# Neural-network predictions for materials that may not exist

compound	space group	system	functional	remark	result
Sr2YGaS5	Cmc21	(001) surface	ML-r2SCAN meta-GGA	-	surface energy γ 0.6 J/m2
Mn₂Cr₃SbS₈	R3̄m, #166	-	ML-r2SCAN and HSE06	-	optical permittivity ε_opt 8
Sr₁₁In₇ intermetallic	Fm3̄m, #225	-	ML-r2SCAN meta-GGA	-	bulk modulus 24 GPa
double-layer NpBi₂Se₂S₂	-	-	ML-r2SCAN+rVV10	this method failed a lab check	work of adhesion (Wad) 0.31 J/m2
bismuth tantalum oxide (Bi₄Ta₂O₁₁)	P1̄, #2	Ga_Ta, at the allowed chemical potentials that minimize its formation energy	ML-r2SCAN with HSE06 band edges	further charges may be stable	defect formation energy at mid-gap 0.2 eV
Tl2CdSnCl6	R-3	-	ML-r2SCAN+rVV10	-	shear modulus 9 GPa
boron subarsenide (B₆As)	-	Fe_As	ML-DD-RSH-CAM	further charges may be stable	(+/0) donor level above the valence band 0.5 eV
(201)-oriented K₄ZnOTe₂ surface	P2₁/c, #14	-	ML-r2SCAN meta-GGA	-	surface energy γ 0.2 J/m2
HfSn₃Bi₂Pd₅ intermetallic	Pbcm, #57	(230)-oriented surface	ML-r2SCAN meta-GGA	-	surface energy γ 0.9 J/m2
InAs/Al₀.₁₈₇₅Ga₀.₈₁₂₅As₀.₈₁₂₅Sb₀.₁₈₇₅ heterojunction on a (110) In₀.₁₈₇₅Al₀.₈₁₂₅As substrate	-	-	ML-HSE06 + SOC	this method failed a lab check	valence band lineup (InAs measured from Al₀.₁₈₇₅Ga₀.₈₁₂₅As₀.₈₁₂₅Sb₀.₁₈₇₅) 0.2 eV
non-crystalline SiO₂–ZrO₂–B₂O₃–CaO (85.7 mol% SiO₂, 9.2 mol% ZrO₂, 2 mol% B₂O₃, 3.1 mol% CaO)	-	-	ML-r2SCAN meta-GGA	a learned potential made the glass	ε(0) 4.7
Sr21Ga2O24	P2/m	(10-2) surface	ML-r2SCAN meta-GGA	-	E_vac − E_VBM 3.7 eV